| formula | method | shortest distance across [Å] |
|---|---|---|
| Im-3m Li(111) on P63/mmc BaAgSb(10-10) | ML-r2SCAN+rVV10 | 2.6 |
| hexagonal CdSe(101̄0) on top of B₂Te₃(0001) (R3̄c) | ML-r2SCAN+rVV10 | 3.3 |
| Fm-3m Cu(100) on F-43m CdS(110) | ML-r2SCAN+rVV10 | 2.3 |
| cubic CdTe(110) on top of Tl₂O₃(110) (Fdd2) | ML-r2SCAN+rVV10 | 2.1 |
| orthorhombic Sr₃GeO(100) on top of orthorhombic perovskite CaMnO₃(010) | ML-r2SCAN+rVV10 | 2.3 |
| W5Si3-type V₅Si₃(100) on top of B2 PrHg(110) | ML-r2SCAN+rVV10 | 2.7 |
| R3m BaTiO3(11-20) on Fdd2 Au2O3(110) | ML-r2SCAN+rVV10 | 1.9 |
| orthorhombic YAlO₃(100) on top of cubic SrTiO₃(100) | ML-r2SCAN+rVV10 | 1.9 |